Estimated by a model fitted to DFT

a rhombohedral RbTmO2 (0001)/hexagonal K3Bi (0001) junction was studied in ML-r2SCAN+rVV10, where its interfacial work of separation equals 0.63 J m⁻².

a TiSi2 (001) [Fddd]/orthorhombic CaBr2 (110) junction was studied in ML-r2SCAN+rVV10 (remark: this method failed a lab check: work of separation), where its interfacial work of separation equals 0.43 J m⁻².

Within ML-r2SCAN+rVV10, Im-3m Mo(110) on Fm-3m Th(111) is found to have an interfacial work of separation of 3.6 J m⁻².

Within ML-r2SCAN+rVV10, a hexagonal Zr (0001)/layered hexagonal MgMoN2 (0001) junction (remark: this method failed a lab check: work of separation) is found to have an interfacial work of separation of 2.17 J m⁻².